# A fitted model's guesses for possibly hypothetical materials (not first-principles results)

[ML-HSE06] CaCoP2O7 (space group P21/c): electronic permittivity = 2.79
[ML-HSE06] YTaO2(SO3)2 (space group Cmce): electronic permittivity = 3.47
[ML-HSE06] Ba2SrLaInO6 (space group R-3c): electronic permittivity = 3.85
[ML-r2SCAN] FeAlTeS (space group P63mc): electronic permittivity by r2SCAN = 9.1
[ML-HSE06] CaAg2GeS4 (space group I222): electronic permittivity = 5.87
[ML-HSE06, on the structure from r2SCAN] La17GdO24Cl6 (space group P2/m): electronic permittivity = 3.65
[ML-r2SCAN and r2SCAN+rVV10] CaSn3S4 (space group Pm): electronic permittivity = 12.4
[ML-HSE06] LiGaO2 (space group P63/mcm): electronic permittivity = 3.37
[ML-r2SCAN] LaYTe4 (space group P4/nbm): electronic permittivity by r2SCAN = 11.9
[ML-HSE06] Be2ZnMoO6 (space group R3): electronic permittivity = 4.54
[ML-r2SCAN+U and HSE06] Cu2V2O7 (space group C2/c): electronic permittivity = 4.13
[ML-HSE06] NiTiSeO6 (space group P-31c): electronic permittivity = 4.59
[ML-r2SCAN] Pb4MgS5 (space group R-3m): electronic permittivity = 11.1
[ML-r2SCAN+U and HSE06] Y3(P2O7)2 (space group P-1): electronic permittivity = 2.88
[ML-r2SCAN] SrAl2C2 (space group P63/mmc): electronic permittivity by r2SCAN = 8.5
[ML-r2SCAN] CaSnN2 (space group I-42d): electronic permittivity = 5.76
[ML-r2SCAN] CaGa2SiO6 (space group P-1): electronic permittivity by r2SCAN = 3.19
[ML-r2SCAN] TiAs2O7 (space group P21/c): electronic permittivity = 3.66
[ML-r2SCAN] Ag2MgGeSe4 (space group I-4): electronic permittivity = 7.24
[ML-HSE06] KInO(PO4) (space group P212121): electronic permittivity = 2.63
[ML-r2SCAN] KNaCu2TeS (space group Pmmn): electronic permittivity by r2SCAN = 5.15
[ML-HSE06] NiClTe2·3H2O (space group P-1): electronic permittivity = 4.12
[ML-HSE06] Li2VO2(PO4) (space group P1): electronic permittivity = 3.01
[ML-HSE06] Na3NO4 (space group Pnma): electronic permittivity = 2.25
[ML-r2SCAN and r2SCAN+rVV10] InAsSe3 (space group P63mc): electronic permittivity = 14.0
[ML-PBEsol+U] Gd2RhVO6 (space group R3): electronic permittivity = 7.44
[ML-r2SCAN+U and HSE06] Sr2MnGa2O7 (space group P-421m): electronic permittivity = 3.39
[ML-r2SCAN] CaAl4As2O12 (space group I4/m): electronic permittivity = 3.30
[ML-HSE06] BaCo2Mn2O8 (space group I41/acd): electronic permittivity = 5.81
[ML-r2SCAN] Ge2As2O6 (space group R-3): electronic permittivity by r2SCAN = 3.71
[ML-r2SCAN] Cu2MgSe2 (space group P21): electronic permittivity = 8.5
[ML-HSE06] TbGaH6 (space group R-3m): electronic permittivity = 5.72